an ML model of a dielectric-dependent hybrid+SOC predicts that the YInO3/BaTi0.25Hf0.75O3 heterojunction (substrate: PrScO3(001)) (remark: this method failed a lab check) has a CBM of BaHf0.75Ti0.25O3 relative to YInO3 of -0.7 eV.
ML-r²SCAN predicts that C12H18N2O2 in C2/c, monoclinic has an isotropic average of the lattice thermal conductivity tensor at 300 K without isotopic disorder (phonon Boltzmann equation, r2SCAN meta-GGA) of 1.9 W/(m K).
ML-r2SCAN+rVV10 predicts that amorphous Zr65La35 oxynitride with 50% N (remark: a learned potential made the glass) has a modulus of elasticity of 110 GPa.
ML-r2SCAN+rVV10 predicts that Cl6Cs2Ti in Fm-3m, cubic has an effective mass of electrons of 5 m_0.
ML-r2SCAN+rVV10 predicts that orthorhombic ThS2(001) grown on orthorhombic SrNbO3(010) (remark: this method failed a lab check) has a work per unit area to separate the interface into two free surfaces of 1.7 J m-2.
ML-r²SCAN gives Ca3Si4Sr5 in Pm, monoclinic a predicted energy band gap of 0.6 eV.
ML-r2SCAN+rVV10 predicts that fcc Al(110) grown on monoclinic Cu2GeSe3(010) (remark: this method failed a lab check) has a work per unit area to separate the interface into two free surfaces of 1.3 J m-2.
ML-r²SCAN predicts that BO3Rh in P6_322, hexagonal has a rigidity modulus of 121 GPa.
ML-r2SCAN+rVV10 gives Si2MgS5 in Cmcm an effective mass of electrons of 0.7 m_0.
ML-HSE06 predicts that Cl4NiSr in Imma, orthorhombic has a predicted energy band gap of 4.1 eV.
ML-r²SCAN gives Al12Mn2Ni13Rh15 in P4/mmm, tetragonal a rigidity modulus of 104 GPa.
ML-r2SCAN+U predicts that the (010) surface of CuCo2O4 in C2/m has an E_surf of 1.7 J m-2.
ML-r2SCAN+rVV10 with HSE06 band edges gives orthorhombic YAlO3(001) on antifluorite Mg2Si(110) a VBM of YAlO3 relative to Mg2Si of -4.4 eV.
ML-r2SCAN+rVV10 gives Cl3FGe2 in P-1, triclinic (at 300 K) a lattice thermal conductivity without isotope scattering of 0.8 W/(m K).
ML-r2SCAN+rVV10 with HSE06 band edges predicts that F-43m ErNiSb(110) on P-3m1 CaZn2P2(0001), fit 2 (remark: 4f levels left out) has a VBM of ErNiSb relative to CaZn2P2 of 0.5 eV.
ML-r2SCAN+rVV10 predicts that W-H glass (8 at.% H, balance W, density 2.375 g/cm³) (remark: a learned potential made the glass) has a modulus of elasticity of 271 GPa.
ML-r2SCAN+U gives AgCuF6Zn in Cm, monoclinic an effective mass of a hole (m*h) of 6 m_0.
ML-r2SCAN+rVV10 gives Fe3H33C36Cl2O3F in P-1, triclinic an effective mass of a hole (m*h) of 40 m_0.
ML-HSE06 gives O4WZn in Pnma, orthorhombic a clamped-ion dielectric permittivity ε(∞) of 3.6.
ML-r2SCAN+U gives MgMnO6Zr2 in C2/c, monoclinic (at 300 K) a lattice thermal conductivity without isotope scattering of 6 W/(m K).
an ML model of a dielectric-dependent hybrid+SOC predicts that the β-In0.25Al0.75GaO3/β-Al1.25In0.5Ga0.25O3 heterojunction (substrate: β-Ga2O3(010)) (remark: this method failed a lab check) has a VBM of β-Al0.75In0.25GaO3 relative to β-Al1.25In0.5Ga0.25O3 of 0.2 eV.
ML-r²SCAN gives LiAlS2 in I-42d (temperature: 300) an isotropic average of the lattice thermal conductivity tensor at 300 K without isotopic disorder (phonon Boltzmann equation, r2SCAN meta-GGA) of 20 W/(m K).
ML-r2SCAN+rVV10 predicts that HgMg2Se3 in Cc, monoclinic has a rigidity modulus of 15 GPa.
ML-r2SCAN, quasi-harmonic to first order predicts that Ni3Ta in P6_3/mmc, hexagonal has a mean linear thermal expansion coefficient at 300 K from r2SCAN of 9 ppm/K.
an ML model of a dielectric-dependent hybrid+SOC gives the NaNb0.75Ta0.25O3/Pb0.5Sr0.5TiO3 heterojunction (substrate: SrSnO3(001)) (remark: this method failed a lab check) a VBM of NaTa0.25Nb0.75O3 relative to Sr0.5Pb0.5TiO3 of -0.8 eV.
ML-r2SCAN+U predicts that Cu14FeMnO16 in P4/mmm, tetragonal has an effective mass of a hole (m*h) of 2.8 m_0.
ML-r²SCAN predicts that RbSe6Te2Y in Pnma, orthorhombic has an isotropic average of the lattice thermal conductivity tensor at 300 K without isotopic disorder (phonon Boltzmann equation, r2SCAN meta-GGA) of 0.5 W/(m K).
ML-r2SCAN+rVV10 predicts that Ag7Ba12MgSb16 in Amm2, orthorhombic has a ΔHf of -0.9 eV atom⁻¹.
ML-HSE06 gives AlAs3O6 in R3, rhombohedral a predicted energy band gap of 4.7 eV.
ML-r²SCAN gives the Al–Ge antisite pair in Al2GeO5 in Pnnm, orthorhombic (charge: 0) a site-exchange energy for two neighboring atoms of 0.6 eV.
ML-r2SCAN on a learned potential's paths predicts that Li migration by the vacancy mechanism in Li3UO4 in I4/mmm (charge: 3, path: the easiest) has a migration barrier of 0.6 eV.
ML-r²SCAN predicts that Ba2Cu(BO3)2 in C2/m has a bulk modulus K of 74 GPa.